Estimates for ideal, clean interfaces

Task: estimate the ML-estimated r2SCAN+rVV10 result for TiSi2(001) [Cmcm] deposited on LaCd(100).
Answer: work of interfacial separation 2.4 J/m2